A fitted model's guesses (not calculations)

ML-r²SCAN+rVV10 with HSE06 band edges gives P$\bar{3}$m1 MgBe$_{2}$N$_{2}$(10$\bar{1}$1) deposited on F$\bar{4}$3m AlP(110) a band offset VBM(MgBe$_{2}$N$_{2}$) − VBM(AlP) of -0.06 eV.